formula; space group; system; functional; remark; result
Li2CoI4; I-42m; -; ML-r2SCAN+U+rVV10; -; mean electron effective mass 20.4 m_e
GaRuO3; C2/c; -; ML-DFT (r2SCAN); -; estimated band gap 0.15 eV
La3YS6; Ia-3; La migration by the vacancy mechanism, charge: 3, path: the easiest; ML-HSE06 on a learned potential's paths; -; migration barrier 1.46 eV
ZnSnN2; Pc; (010) surface; an ML model of the study of adsorption in HSE06 (starting from r2SCAN+rVV10's structures); -; adsorption energy of S by HSE06 -0.27 eV
ThGe; Cmcm; -; ML-DFT (r2SCAN); -; shear modulus 39.5 GPa
BiYO3; C2/c; vacancy-mediated O self-diffusion, ion charge: -2, path: the easiest; ML-r2SCAN on a learned potential's paths; -; migration barrier 0.56 eV
Zr5Pb3 contact on AlP(001); -; -; ML-DFT (r2SCAN); -; interface energy 0.11 J/m²
InSnTe3(0001) surface; P-31m; -; ML-r2SCAN+rVV10; -; ionization energy 5.54 eV
LaInS3; P-1; -; ML-DFT (r2SCAN); -; mean electron effective mass 0.96 m_e
PH4CuF3(110) surface; Fdd2; -; ML-r2SCAN+rVV10; -; ionization energy 6.60 eV
Nb3S5Cl7(100) surface; P21/m; from the bulk band edges; ML-hybrid DFT (HSE06); -; ionization energy 6.31 eV
amorphous Y44Al56 at 2.179 g/cm³; -; -; ML-r2SCAN+rVV10; a learned potential made the glass; formation energy -0.26 eV/atom
Sr3Au2Zn2As4; P-3m1; -; ML-DFT (r2SCAN); -; bulk modulus 62 GPa
ScCr2Sn2RuPt2; I4/mmm; -; ML-DFT (r2SCAN); -; shear modulus 62 GPa
ZrMn2Zn; Fm-3m; -; ML-DFT (r2SCAN); -; bulk modulus 87 GPa
ZrNi4BPd; Cm; one nickel and one zirconium atom with their lattice sites swapped, charge: 0; ML-DFT (r2SCAN); -; energy to exchange two nearby atoms 2.01 eV
In0.25Ga0.75As0.8125P0.1875/Ge heterojunction grown on Zn0.4375Mg0.5625Se(001); -; -; ML-HSE06 with spin–orbit coupling; this method failed a lab check; hole barrier from the first layer into the second -0.63 eV
PdSi(01-12) surface; R-3m; -; ML-RPBE; -; adsorption energy of CO by RPBE -0.36 eV
interface between Ta(110) and bixbyite-type In2O3(110); -; -; ML-r2SCAN+rVV10 with HSE06 band edges; -; electron barrier -0.61 eV
amorphous tantalum-antimony-tellurium-selenium (12 at.% Ta, 31 at.% Sb, 42 at.% Te and 15 at.% Se); -; -; ML-r2SCAN+rVV10; a learned potential made the glass; formation energy -0.15 eV/atom
HfMo2 on Ge(111); -; -; ML-DFT (r2SCAN); -; interface energy 0.34 J/m²
Sr2(Se2O5)(SeO3); P-1; -; ML-DFT (r2SCAN); -; electronic permittivity 2.98
1L-ZrSe2/TiS2; -; -; ML-r2SCAN+rVV10; -; unrelaxed work of separation 0.24 J/m²
SmAuSr; P-62m; -; ML-DFT (r2SCAN); 4f levels left out; estimated band gap 0.00 eV
Sr0.5Pb0.5SnO3/Sr0.5Pb0.5Hf0.75Ti0.25O3 heterojunction grown on SrSnO3(001); -; -; an ML model of a dielectric-dependent hybrid with spin–orbit coupling; this method failed a lab check; electron barrier from the first layer into the second 0.60 eV
PdLiTlSn; F-43m; -; ML-r2SCAN+rVV10; -; shear modulus 13.7 GPa
Ba2MgGa3; Cm; -; ML-DFT (r2SCAN); -; phonon-limited resistivity at 300 K 91 μΩ cm
MgTiMoO6; P3; -; ML-DFT (r2SCAN); -; bulk modulus 141 GPa
Ba8Zr3Nb8In3O29; P4/mmm; -; ML-DFT (r2SCAN); -; shear modulus 86 GPa
interface between Pt(111) and HfSi2(101); -; -; ML-r2SCAN+rVV10; this method failed a lab check; work of separation 4.49 J/m²
Rb2AgCl3; Pnma; -; ML-hybrid DFT (HSE06); -; electronic permittivity 2.66
amorphous Ta-Ti-Si-O (cation ratio Ta:Ti:Si = 55:36:9); -; -; ML-DFT (r2SCAN); a learned potential made the glass; static dielectric constant 19.3